Estimated by a model fitted to DFT

formula  symmetry  case  functional  result
AlAs  F-43m  0 state of Cd on interstitial sites, zinc-blende  surrogate r2SCAN  migration energy 0.89 eV
ZnTe  -  W atom at an interstitial site with charge +3, zinc-blende  surrogate r2SCAN  rate-limiting migration barrier 1.49 eV
HfO2  Pca21  Ru migration by the interstitial mechanism, polar orthorhombic, charge +2  estimated r2SCAN  hopping barrier for long-range diffusion 3.11 eV
rhombohedral LiTaO3  -  interstitially diffusing Lu with charge +3  ML-r2SCAN  migration barrier 2.75 eV
SiC  P63mc  interstitial Cu atom carrying total charge +2, 4H  estimated HSE06  migration energy 1.76 eV
SnO2  P42/mnm  scandium migration by the interstitial mechanism, rutile, charge +3  surrogate r2SCAN  kinetic barrier to long-range diffusion 0.55 eV
YF3  Pnma  Zr interstitial in the +4 charge state, orthorhombic  ML-r2SCAN  long-range migration barrier 2.39 eV
bcc Nb  -  F atom at an interstitial site  ML-r2SCAN  migration energy 0.74 eV